Estimated by a model fitted to DFT

bixbyite Sc2O3, C occupying one Sc site as a nearest neighbour of the Ga_Sc substitutional defect by estimated HSE06 (remark: shallow levels aren't counted) => transition level above valence band (+1/-1) 4.23 eV
4H-SiC, yttrium at a carbon site beside substitutional phosphorus on the silicon sublattice by ML-HSE06 => pair binding energy (P_Si(+1) + Y_C(+1) → P_Si–Y_C(+2)) 0.71 eV